Machine-learning estimates, not calculations

With estimated r2SCAN+rVV10, we obtain for body-centered tetragonal In(110) grown on cubic La(111) a work of separation of 2.02 J m-2.

Calculations on L10 NbIr(110) grown on bcc Mo(111) with estimated r2SCAN+rVV10 yield a work of separation of 4.85 J m-2.

With estimated r2SCAN+rVV10, we obtain for orthorhombic NbB(010) grown on hexagonal La(0001) a work of separation of 3.07 J m-2.

With estimated r2SCAN+rVV10, we obtain for TaN(10-10) [P-62m] grown on antiperovskite Sr3BiN(110) (remark: this method failed a lab check: work of separation) a work of separation of 1.96 J m-2.

With estimated r2SCAN+rVV10, we obtain for tetragonal TiAl3(001) grown on cubic PtSn2(111) a work of separation of 2.07 J m-2.

With estimated r2SCAN+rVV10, we obtain for hexagonal Hf3Al3C5(0001) grown on tetragonal MoO2(101) a work of separation of 3.42 J m-2.

Calculations on orthorhombic ZrSi(001) grown on fcc Cu(110) with estimated r2SCAN+rVV10 yield a work of separation of 3.34 J m-2.

With estimated r2SCAN+rVV10, we obtain for CaCu5-type ThIr5(11-21) grown on rhombohedral ZnTiO3(0001) (remark: this method failed a lab check: work of separation) a work of separation of 2.2 J m-2.

Calculations on orthorhombic Pd3Te2(010) grown on cubic Ge(100) with estimated r2SCAN+rVV10 (remark: this method failed a lab check: work of separation) yield a work of separation of 2.44 J m-2.

With estimated r2SCAN+rVV10, we obtain for Fm-3m Ir(100) on F-43m GaAs(111)B (remark: this method failed a lab check: work of separation) a work of separation of 3.6 J m-2.

With estimated r2SCAN+rVV10, we obtain for WC-type MoP(10-11) grown on δ-Ni2Si(001) a work of separation of 3.66 J m-2.

Calculations on P63/mmc Hf(10-11) on C2/m Hf2Te(001) with estimated r2SCAN+rVV10 yield a work of separation of 2.34 J m-2.

With estimated r2SCAN+rVV10, we obtain for ferroelectric orthorhombic HfO2(100) grown on tetragonal LiOH(001) a work of separation of 1.09 J m-2.

Calculations on a Cu(111) coating on N-terminated Ti3AlN(111) (antiperovskite structure) with estimated r2SCAN+rVV10 (remark: this method has passed no lab check, and failed one on pairs that react) yield a work of separation of 2.65 J m-2.

With estimated r2SCAN+rVV10, we obtain for rhombohedral NaHoS2(10-14) grown on tetragonal BaHfN2(001) a work of separation of 1.11 J m-2.

With estimated r2SCAN+rVV10, we obtain for a Ca(111) coating on MgO(110) (rock salt structure) (remark: this method failed a lab check: a work of adhesion's change between two substrates) a work of separation of 1.75 J m-2.

Calculations on P63/mmc Os(0001) on Pm-3m PaIr3(100) with estimated r2SCAN+rVV10 yield a work of separation of 5.18 J m-2.

With estimated r2SCAN+rVV10, we obtain for marcasite-type NiSb2(010) grown on monoclinic Nb6C5(11-1) a work of separation of 2.27 J m-2.

Calculations on P-3m1 PtTe2(0001) on Fm-3m Co(100) with estimated r2SCAN+rVV10 yield a work of separation of 1.83 J m-2.

With estimated r2SCAN+rVV10, we obtain for TiO2(110) [P42/mnm] grown on tetragonal ZnGeAs2(101) a work of separation of 0.5 J m-2.

Calculations on orthorhombic ZrGe2(010) grown on orthorhombic CaAg(010) with estimated r2SCAN+rVV10 yield a work of separation of 1.95 J m-2.

Calculations on a Cu(111) coating on Y2Si2O7(110) (thortveitite structure) with estimated r2SCAN+rVV10 (remark: this method failed a lab check: a work of adhesion's change between two substrates) yield a work of separation of 0.96 J m-2.

Calculations on orthorhombic ScGe(001) grown on trigonal Co2AlSi2(0001) with estimated r2SCAN+rVV10 yield a work of separation of 2.47 J m-2.

With estimated r2SCAN+rVV10, we obtain for cubic Co2MnGa(110) grown on cubic KMgF3(110) (remark: this method failed a lab check: work of separation) a work of separation of 0.81 J m-2.